Estimates, from a fitted model

Columns: ML-estimated out-of-plane lattice constant [Å]; ML-estimated highest phonon frequency [cm^-1]; ML-estimated Debye temperature Θ_D [kelvin]; ML-estimated thermal conductivity [W/(m K)]
BaNi2As1.77P0.23 (I4/mmm), 12.64 272 244 13.6
CuSmSb2 (P4/nmm), 9.61 178 219 19.1
Ru3ScB2 (P-3), 2.554 637 447 22.0
Ni2RhCe (P6_3/mmc), 9.49 238 245 15.7
MgZnNd (P-62m), 4.656 218 240 10.5
ZnCaC (P6_3/mmc), 7.83 651 450 7.5
Co4Al9SmSi6 (P4_2/nmc), 9.20 456 552 12.4
Ta2HoSr3O9 (P6_3/mmc), 11.46 864 403 2.01
Ho3Mn3SiPd2 (P-62m), 4.867 287 253 2.06
Nb5Ni2Rh (I4/mcm), 7.06 316 350 10.2